1. ZnAl₂Te₂Se₂ (space group P6̄2c, No. 190): ML-r²SCAN+rVV10 (remark: without LO-TO splitting) highest zone-center phonon 404 cm⁻¹
2. Sr₂₃Ca₉O₃₂ (space group P4/mmm, No. 123): ML-HSE06 hybrid DFT (remark: without LO-TO splitting) highest zone-center phonon 521 cm⁻¹
3. SrDyAlO₄ (space group I4mm, No. 107): ML-r2SCAN meta-GGA (remark: without LO-TO splitting) highest zone-center phonon 704 cm⁻¹
4. La₆Mg₂ZnO₁₂ (space group P2₁, No. 4): ML-r2SCAN meta-GGA (remark: without LO-TO splitting) highest zone-center phonon 646 cm⁻¹
5. gadolinium pyrogermanate (space group Pnma, No. 62): ML-r2SCAN meta-GGA (remark: without LO-TO splitting) highest zone-center phonon 855 cm⁻¹
6. K2LaAtO6 (space group Fm-3m): ML-r2SCAN meta-GGA (remark: without LO-TO splitting) highest zone-center phonon 725 cm⁻¹
7. Na₄Mo₃SO₁₄ (space group Pnma, No. 62): ML-r2SCAN meta-GGA (remark: without LO-TO splitting) highest zone-center phonon 1129 cm⁻¹
8. K₄Co₁₅Si₇O₃₂ (space group R3̄m, No. 166): ML-r²SCAN+U (remark: without LO-TO splitting) highest zone-center phonon 1010 cm⁻¹
9. InGaGe₂Te (space group Imma, No. 74): ML-r²SCAN+rVV10 (remark: without LO-TO splitting) highest zone-center phonon 274 cm⁻¹
10. SrCa₂GeS₄ (space group P3₁, No. 144): ML-r²SCAN+rVV10 (remark: without LO-TO splitting) highest zone-center phonon 320 cm⁻¹
11. BaLaO(GaO₃) (space group Pnma, No. 62): ML-r2SCAN meta-GGA (remark: without LO-TO splitting) highest zone-center phonon 729 cm⁻¹
12. Sr₂Cu₃O₅ (space group Immm, No. 71): ML-r2SCAN meta-GGA (remark: without LO-TO splitting) highest zone-center phonon 573 cm⁻¹
13. SrMnNiCSe₂O₁₁ (space group R3̄, No. 148): ML-r²SCAN+U (remark: without LO-TO splitting) highest zone-center phonon 1140 cm⁻¹
14. Li₃Sr₂SbO₆ (space group C2/m, No. 12): ML-PBE0 (remark: without LO-TO splitting) highest zone-center phonon 670 cm⁻¹
15. lithium yttrium fluoride (space group P4̄2c, No. 112): ML-r2SCAN meta-GGA (remark: without LO-TO splitting) highest zone-center phonon 516 cm⁻¹
16. ThC₂O₆ (space group Pbcn, No. 60): ML-HSE06 hybrid DFT (remark: without LO-TO splitting) highest zone-center phonon 1698 cm⁻¹
17. KRe₄Pt₂ClO₁₆ (space group C2/m, No. 12): ML-r2SCAN meta-GGA (remark: without LO-TO splitting) highest zone-center phonon 1030 cm⁻¹
18. Sn(SeS3)2 (space group Pa-3): ML-r2SCAN meta-GGA (remark: without LO-TO splitting) highest zone-center phonon 414 cm⁻¹
19. NbFe₇CSe₇O₄ (space group Pca2₁, No. 29): ML-r²SCAN+rVV10 (remark: without LO-TO splitting) highest zone-center phonon 1144 cm⁻¹
20. ordered Ta₃As₀.₅P₀.₅ (space group P3̄1m, No. 162): ML-r2SCAN meta-GGA (remark: without LO-TO splitting) highest zone-center phonon 345 cm⁻¹
21. potassium germanyl phosphate (space group Cmmm, No. 65): ML-r2SCAN meta-GGA (remark: without LO-TO splitting) highest zone-center phonon 1167 cm⁻¹
22. Mg₂AsN₃ (space group Cmc2₁, No. 36): ML-HSE06 hybrid DFT (remark: without LO-TO splitting) highest zone-center phonon 856 cm⁻¹
23. AgCdFeTe₃ (space group Cc, No. 9): ML-r²SCANh (remark: without LO-TO splitting) highest zone-center phonon 217 cm⁻¹
24. HfNiAl₄As₂ (space group R3̄m, No. 166): ML-r2SCAN meta-GGA (remark: without LO-TO splitting) highest zone-center phonon 366 cm⁻¹